compound  space group  case  method  specific surface energy [J m⁻²]
ZnInAlAs2Se(11-22) surface  P3m1  -  ML-r²SCAN  0.70
Th2Sn2H(001) surface  Cmce  -  ML-GGA-PBEsol  1.10
Na2Zn3O4(221) surface  C2/c  -  ML-r²SCAN  0.81
K2CrCO2F6(1-11) surface  P-1  -  ML-r²SCAN  0.16
Al2GaSi2AgSe4(10-14) surface  P-3m1  -  ML-r²SCAN+rVV10  0.76
Zr5Ge13(010) surface  Cmmm  -  ML-r²SCAN  1.10
Sc12Ti3Cu5P2O15  P63mc  (21-30) surface  ML-r²SCAN  1.40
In4Ru7Sb6(210) surface  Im-3m  -  ML-r²SCAN  1.30